Surrogate-model predictions

* wurtzite OZn (P6<sub>3</sub>mc), defect pair of molybdenum substituting for zinc and fluorine substituting for oxygen: estimated HSE (remark: shallow levels aren't counted) transition level above valence band (+3/+2) 1.21 eV
* wurtzite AlN, defect pair of hydrogen at an interstitial site and iron substituting for aluminum: estimated HSE (remark: shallow levels aren't counted) transition level above valence band (-1/-2) 4.19 eV
* 3C-CSi, defect pair of oxygen substituting for carbon and niobium substituting for carbon: surrogate HSE (remark: shallow levels aren't counted) transition level above valence band (+3/+1) 1.19 eV
* monoclinic O<sub>2</sub>Zr, defect pair of lanthanum substituting for zirconium and potassium substituting for zirconium: estimated HSE (remark: shallow levels aren't counted) transition level above valence band (+1/0) 0.7 eV
* HfO2 (Pca21), Be on Hf's site next to C on O's site: ML-predicted HSE (remark: shallow levels aren't counted) transition level above valence band (0/-4) 3.9 eV
* θ-Al2O3 (C2/m), Ga on Al's site next to P on O's site: ML-HSE (remark: shallow levels aren't counted) transition level above valence band (0/-1) 3.02 eV
* HfO<sub>4</sub>Zr (Pc), defect pair of tantalum substituting for zirconium and lutetium substituting for hafnium, ordered alloy: ML-predicted HSE (remark: shallow levels aren't counted) transition level above valence band (-1/-2) 5.28 eV
* C (Fd-3m), defect pair of vanadium on a lattice site and indium on a lattice site: ML-predicted HSE (remark: shallow levels aren't counted) transition level above valence band (+2/+1) 0.49 eV